Machine-learning estimates, not calculations

Crystal	Symmetry	Case	Method	Remark	Result
diamond cubic Si	Fd-3m	C on Si's site next to interstitial Mn	surrogate HSE	-	binding energy for C_Si^{×} + Mn_i^{•} -> (C_Si–Mn_i)^{•} (positive if bound) 0.07 eV
4H-silicon carbide	P63mc, #186	Se_C-C_Si associate	ML-predicted HSE	shallow levels aren't counted	(+/0) level's depth below the conduction band minimum 0.84 eV
ZrO2	P42/nmc	Se migration by the vacancy mechanism, tetragonal, on O's site, paired with a vacancy of O, charge +2	ML-estimated r²SCAN	-	migration barrier 1.84 eV
fcc platinum	Fm-3m, #225	Va_Pt-mediated Re_Pt diffusion	ML-r²SCAN	-	migration barrier 1.7 eV